Neural-network predictions for known or invented materials (not first-principles results).

- B3Ga5O12 in Ia-3d: ML-r2SCAN mean longitudinal polar phonon 75.5 meV
- SrSe2 in C2/c: ML-r²SCAN+rVV10 and r²SCAN mean longitudinal polar phonon 19.3 meV
- AgCdAlTe3 in Cm: ML-r²SCAN+rVV10 and r²SCAN mean longitudinal polar phonon 24.3 meV
- ZnMgS2 in Pmn21: ML-r2SCAN mean longitudinal polar phonon 46.2 meV
- HgZn3Te4 in P-43m: ML-r2SCAN mean longitudinal polar phonon 18.8 meV
- UTi2FeAgO9 in P4/nmm: ML-r2SCAN mean longitudinal polar phonon 65.3 meV
- BaGa2SiS6 in P1: ML-r2SCAN mean longitudinal polar phonon 21.7 meV
- Ag3(SO4)Cl in P21/m: ML-r2SCAN mean longitudinal polar phonon 25.0 meV
- SrNpAsO6 in P312: ML-r2SCAN mean longitudinal polar phonon 54.0 meV
- Ga2SiH4 in Cmcm: ML-r2SCAN mean longitudinal polar phonon 39.1 meV
- Rb18Ni3SnHgS15 in P-1: ML-r²SCAN+rVV10 and r²SCAN mean longitudinal polar phonon 19.8 meV
- Hf3Si9N4O18 in P-6m2: ML-r2SCAN mean longitudinal polar phonon 84.4 meV